Surrogate-model predictions

When rhombohedral IrF3(01-12) with a rhombohedral InSe(0001) overlayer is calculated with ML-r²SCAN+rVV10 (remark: this method failed a lab check), the work of separation is 0.54 J/m².